Learned estimates of DFT results for possibly hypothetical materials:

- WSe2(0001) covered by HfTe2(0001): ML-r2SCAN+rVV10 (remark: this method failed a lab check) work of separation 0.29 J/m²
- Fm-3m Rh(111) on Fm-3m YN(100): ML-r2SCAN+rVV10 (remark: this method failed a lab check) work of separation 2.22 J/m²
- Cu2CdSnTe4(101) covered by Hf3Si2(110): ML-r2SCAN+rVV10 (remark: this method failed a lab check) work of separation 2.75 J/m²
- NbBO4(110) covered by PtSi(101): ML-r2SCAN+rVV10 (remark: this method failed a lab check) work of separation 1.00 J/m²
- TiTe2(0001) covered by TiN(100): ML-r2SCAN+rVV10 (remark: this method failed a lab check) work of separation 0.96 J/m²
- La2Hf2O7(110) covered by Ag(100): ML-r2SCAN+rVV10 (remark: this method failed a lab check) work of separation 0.58 J/m²
- Fm-3m Pd(100) on P21/c La2Si2O7(011): ML-r2SCAN+rVV10 (remark: this method failed a lab check) work of separation 1.01 J/m²
- ZrRu(110) covered by TiSi2(021) [Cmcm], coincidence cell 2: ML-r2SCAN+rVV10 (remark: this method failed a lab check) work of separation 3.70 J/m²
- BaTe(100) covered by Th(110): ML-r2SCAN+rVV10 (remark: this method failed a lab check) work of separation 0.81 J/m²
- LaSF(001) covered by WTe2(001): ML-r2SCAN+rVV10 (remark: this method failed a lab check) work of separation 0.31 J/m²
- TiSe(10-10) covered by HoHg(100), coincidence cell 2: ML-r2SCAN+rVV10 (remark: this method failed a lab check) work of separation 2.21 J/m²
- P42/mnm MgF2(101) on P4/nmm Bi2OS2(001), fit 2: ML-r2SCAN+rVV10 (remark: this method failed a lab check) work of separation 0.36 J/m²
- Au2O3(010) covered by Ho(0001): ML-r2SCAN+rVV10 (remark: this method failed a lab check) work of separation 6.96 J/m²
- hexagonal La(0001) covered by Sc2C(01-11), coincidence cell 2: ML-r2SCAN+rVV10 (remark: this method failed a lab check) work of separation 1.85 J/m²
- trigonal Si3N4(10-10) covered by cubic ZnS(110): ML-r2SCAN+rVV10 (remark: this method failed a lab check) work of separation 1.35 J/m²
- cubic TaN(100) covered by NiSi(111), coincidence cell 2: ML-r2SCAN+rVV10 (remark: this method failed a lab check) work of separation 2.67 J/m²
- HfSiO4(110) covered by SrF2(111): ML-r2SCAN+rVV10 (remark: this method failed a lab check) work of separation 1.15 J/m²
- Ga2S3(010) covered by Ni3S2(01-12): ML-r2SCAN+rVV10 (remark: this method failed a lab check) work of separation 0.97 J/m²
- AlInAs2(100) [zincblende (110)] covered by La2SiO5(10-1): ML-r2SCAN+rVV10 (remark: this method failed a lab check) work of separation 1.13 J/m²
- hexagonal CdS(10-10) covered by HoMg(110): ML-r2SCAN+rVV10 (remark: this method failed a lab check) work of separation 1.83 J/m²
- Cc Cu2GeS3(010) on Fm-3m TaN(100): ML-r2SCAN+rVV10 (remark: this method failed a lab check) work of separation 1.66 J/m²
- SnO2(100) covered by ThS2(001): ML-r2SCAN+rVV10 (remark: this method failed a lab check) work of separation 1.04 J/m²
- Pm-3m TbMg(111) on R-3 CaPdF6(01-12): ML-r2SCAN+rVV10 (remark: this method failed a lab check) work of separation 6.71 J/m²
- Nb2AlC(0001) covered by Mo2N(100): ML-r2SCAN+rVV10 (remark: this method failed a lab check) work of separation 4.47 J/m²
- TiAl3(001) covered by BiOBr(001): ML-r2SCAN+rVV10 (remark: this method failed a lab check) work of separation 0.65 J/m²
- hexagonal BN(0001) covered by MnGa(001): ML-r2SCAN+rVV10 (remark: this method failed a lab check) work of separation 0.47 J/m²
- HgCdTe2(100) [zincblende (110)] covered by NbAs(103): ML-r2SCAN+rVV10 (remark: this method failed a lab check) work of separation 0.70 J/m²
- Ru(10-10) covered by SrHg(100): ML-r2SCAN+rVV10 (remark: this method failed a lab check) work of separation 2.76 J/m²
- ZnO(0001)B covered by Pd3Sn(100), coincidence cell 3: ML-r2SCAN+rVV10 (remark: this method failed a lab check) work of separation 2.13 J/m²
- Pm-3m LaCd(110) on P63/mmc Ti(0001): ML-r2SCAN+rVV10 (remark: this method failed a lab check) work of separation 2.64 J/m²
- Zr(0001) covered by In(101): ML-r2SCAN+rVV10 (remark: this method failed a lab check) work of separation 2.68 J/m²
- SrGeTeO6(0001) covered by HoRh(100): ML-r2SCAN+rVV10 (remark: this method failed a lab check) work of separation 2.25 J/m²